Estimates from a network trained on simulations for real and hypothetical materials (not first-principles results)

ML-r²SCAN run on monoclinic Nb9YLa2N18 (No. 8) finished: isotope-pure κph at room temperature, averaged over directions (BTE, r2SCAN) = 3.6 W m⁻¹ K⁻¹
ML-r²SCAN run on orthorhombic CrLuZnS4 (No. 74), at a temperature of 300 K finished: isotopically pure lattice thermal conductivity = 9.5 W m⁻¹ K⁻¹
ML-r²SCAN+rVV10 run on La9InTe14 (P1) finished: isotope-pure κph at room temperature, averaged over directions (BTE, r2SCAN) = 0.77 W m⁻¹ K⁻¹
ML-r²SCAN run on monoclinic Ga2SrP2 (No. 10), temperature: 300 finished: isotope-pure κph at room temperature, averaged over directions (BTE, r2SCAN) = 6.5 W m⁻¹ K⁻¹
ML-r²SCAN run on tetragonal Zr12RbKCs2O26 (No. 115), temperature: 300 finished: isotope-pure κph at room temperature, averaged over directions (BTE, r2SCAN) = 3.6 W m⁻¹ K⁻¹
ML-r²SCAN run on monoclinic FeRh2S4 (No. 13), at a temperature of 300 K finished: isotopically pure lattice thermal conductivity = 6.2 W m⁻¹ K⁻¹
ML-r²SCAN run on tetragonal InCuGeS4 (No. 82), at a temperature of 300 K finished: isotopically pure lattice thermal conductivity = 7.5 W m⁻¹ K⁻¹
ML-r²SCAN run on hexagonal Al2Ru (No. 180) finished: isotope-pure κph at room temperature, averaged over directions (BTE, r2SCAN) = 13.9 W m⁻¹ K⁻¹
ML-r²SCAN run on monoclinic TaSr2NaC2N6 (No. 15), at a temperature of 300 K finished: isotopically pure lattice thermal conductivity = 1.84 W m⁻¹ K⁻¹
ML-r²SCAN run on orthorhombic DyYO3 (No. 62) finished: isotope-pure κph at room temperature, averaged over directions (BTE, r2SCAN) = 1.73 W m⁻¹ K⁻¹
ML-r²SCAN run on orthorhombic AgMg4Li7Ba4Te12 (No. 25), at a temperature of 300 K finished: isotopically pure lattice thermal conductivity = 0.99 W m⁻¹ K⁻¹
ML-r²SCAN run on orthorhombic ordered ZnTe0.75Se0.25 (No. 31), temperature: 300 finished: isotope-pure κph at room temperature, averaged over directions (BTE, r2SCAN) = 11.8 W m⁻¹ K⁻¹